According to ML-r²SCAN, NaSr4GeSe4 (P-4) has an estimated E_g of 0.98 eV.
At the ML-r²SCAN level, AgPd₂Y₄ (R3̄m) shows an estimated E_g of 0.00 eV.
According to ML-r2SCAN+U, Ni4AgB2F16 (I-4) has an estimated E_g of 0.70 eV.
According to ML-r²SCAN, Hg₂ScTi (Pmmn) has an estimated E_g of 0.00 eV.
At the ML-r²SCAN level, CdH₂O₇P₂ (C2/c) shows an estimated E_g of 5.26 eV.
According to ML-r²SCAN, Ba₂CaLa (P4mm) has an estimated E_g of 0.00 eV.
At the ML-r²SCAN level, MoRe₂V₃ (Pnma) shows an estimated E_g of 0.00 eV.
According to ML-r²SCAN, Be₃InSi₃Y (Cmcm) has an estimated E_g of 0.00 eV.